- pyrite-type SiN2, O at the N position: ML-DD-RSH-CAM (remark: further charges may be stable) acceptor ionization energy (0/-) 2.90 eV
- Te4As7PSeS7 (P21/m): ML-r2SCAN+rVV10 conduction-band effective mass 0.58 m₀
- amorphous In57Ge25Si18 oxide: ML-r2SCAN+rVV10 (remark: a learned potential made the glass) mass density ρm 5.44 g/cm^3
- 1L WSe2 in contact with Rh(111): ML-r2SCAN+rVV10 unrelaxed W_sep 1.26 J/m²
- junction between KNbO3 and SrSnxTi1−xO3 (x = 0.5), pseudomorphic on BaTiO3(001): an ML model of a dielectric-dependent hybrid + SOC (remark: this method failed a lab check) CBM of the second layer relative to the first layer 1.93 eV
- Pu2W3O10 (P-1): ML-r2SCAN shear modulus of elasticity 74 GPa
- C15 NdMg2(111) on rhombohedral YOF(01-12): ML-r2SCAN+rVV10 with HSE06 band edges (remark: this method failed a lab check; 4f levels left out) electron injection barrier 1.41 eV
- (2-12) NaCdTe2 surface (P-1): ML-r2SCAN+rVV10 E_vac − E_VBM 4.90 eV
- fluorite CaF2(111)/layered LiNbO2(0001) interface: ML-r2SCAN+rVV10 with HSE06 band edges VBM of the film relative to the substrate -7.22 eV
- Sc10GeBTe7 (P-43m): ML-HSE06 estimated energy band gap 0.00 eV
- MnMg/a-HfO2 interface: ML-r2SCAN (remark: a learned potential made the glass) rigid work of separation 1.93 J/m²
- (120) Pb7H12 surface (P-1): ML-r2SCAN+rVV10 surface energy σ 0.27 J/m²